Machine-learning estimates, not calculations

Nb$_{6}$C$_{5}$(110) (C2/m) grown on TlInSe$_{2}$(100) (I4/mcm) by ML-estimated r2SCAN+rVV10 (remark: this method failed a lab check: work of separation) -> work of interfacial separation 1.93 J m-2
CuZn(110) on TiSi-ended Ti5Si3(0001) (Mn5Si3 structure) by ML-estimated r2SCAN+rVV10 (remark: this method has passed no lab check, and failed one on pairs that react) -> work of separation (WoS) 2.84 J m-2
Fm-3m Cu(100) on P-3m1 PdTe2(0001) by ML-estimated r2SCAN+rVV10 -> work of interfacial separation 1.76 J m-2
ZnAl$_{2}$O$_{4}$(100) (Fd$\bar{3}$m) grown on Ca$_{2}$ZnN$_{2}$(001) (I4/mmm) by ML-estimated r2SCAN+rVV10 -> work of interfacial separation 1.64 J m-2